Ta₂₅.₁Al₃La₁.₈O₇₀.₁ glass by ML-r²SCAN+rVV10 (remark: a learned potential made the glass) -> mass density 7.2 g/cm3
Y₃BiH₄O₄ (space group No. 1) by ML-r²SCAN (remark: without LO-TO splitting) -> maximum zone-center phonon frequency (no LO-TO splitting) 1565 cm⁻¹